Learned estimates of DFT results for materials that may not exist.

We ran ML-r2SCAN+rVV10 on lithium(110) on top of aluminum antimonide (111)B, lattice match 2 and found that its shortest interatomic distance across the interface is 2.6 Å.
We ran ML-r2SCAN meta-GGA on trigonal NaTa₂Te₅BrO₁₉ (P3̄1c, no. 163) and found that its atomization energy per atom with SOC is 4.4 eV/atom.
We ran ML-r2SCAN+U on the (101̄) face of monoclinic AsMnO(PO₄) (P2₁/c, no. 14) and found that its estimated surface bandgap E_g is 2.5 eV.
When tetragonal Mg₂Zr₃Nb₃In₂ (P4/mbm, no. 127) is calculated with ML-r2SCAN meta-GGA, the real permittivity ε′ at 633 nm is -1.
We ran ML-r2SCAN meta-GGA on cubic CuRhTe (P2₁3, no. 198) and found that its average volume per atom is 18 Å3/atom.
We ran ML-r2SCAN meta-GGA on monoclinic Sr₂Ga₂Sn₃ (C2/m, no. 12) and found that its formation energy with SOC is -0.5 eV/atom.
We ran ML-r2SCAN meta-GGA on cubic InAl₃P₄ (P4̄3m, no. 215) and found that its energy separation to the next conduction band is 0.0 eV.
When monoclinic Se₂Mo₂B₂C (C2/m, no. 12) is calculated with ML-r2SCAN meta-GGA, the luminous transmittance T_lum for a 10 nm thin film is 31 %.
We ran ML-r2SCANh on monoclinic Al₄AgTe₈PdAu₂ (P2₁/c, no. 14) and found that its average volume per atom is 29 Å3/atom.
When triclinic Pb₁₅WSe₄₈ (P1, no. 1) is calculated with ML-r2SCAN+rVV10, the total magnetic moment per atom is 0.00 Bohr magnetons per atom.
We ran ML-r2SCAN meta-GGA on tetragonal Si₂PtCu₃Sn₄ (P4̄m2, no. 115) and found that its position of the reflectivity dip is 552 nm.
When orthorhombic Si₃Ni₁₃Sb₂Pt₆ (Immm, no. 71) is calculated with ML-r2SCAN meta-GGA, the resistivity scaling figure of merit ρλ for the best axis is 14 ×10⁻¹⁶ Ω m².